Estimates, from a fitted model

Table. ML-estimated formation enthalpy per atom [eV per atom].
Cr3Bi = 0.15
In0.84Te0.25Se0.75 (Fm-3m, #225) = -0.53
Se6NiO13 (R-3) = -0.89
K2F5 (P-1) = -1.70
Cs2KErCl6 = -2.51
TaAgMoSe2S3 = -0.75
ScSn (Pm-3m, #221) = -0.74
Rb5Sn6Cl17 = -1.56
Al2Fe = -0.30
TaSi0.0192B1.9008 = -0.65
GdPd2 = -0.86
BiP (R3m, #160) = -0.03
ScTl4Si2As3S15 = -0.58
Sr3Cd9SnF26 = -2.85
Ca2TiCu2Ge2O10 = -2.32
Hf2TiF12 = -3.79
Co1.92Ni0.15Ag0.92S4 = -0.44
AlO4RbSi = -3.15
Co3W2I2O14 = -1.40
Ba3CaCl8 = -2.91
SiSb2 = -0.01
Ti0.9Ir0.1N0.97O0.23 = -1.80
Gd2Te2.94Se0.06 = -1.59
K2MoPt2O8 = -1.43
Mn2Ni = -0.13
Sc6Si3Pt2F14 = -3.26
Co5Pb3 = 0.16
TbMg2Cd4GaS9 = -1.21
Ti0.99Cr0.01O0.93 = -2.80
TmP = -1.74
Ti0.7V0.3H1.5 = -0.44
Ru2Pt = 0.01